Machine-learning estimates, not calculations

beta-SiC, nearest-neighbor pair of ruthenium substituting for carbon and silver replacing a carbon atom / surrogate HSE06 / complex binding energy for total charge +2 2.16 eV
monoclinic HfO2 (space group P21/c), Be_i-C_i complex / ML-estimated HSE06 / binding energy with pair and constituents neutral 3.99 eV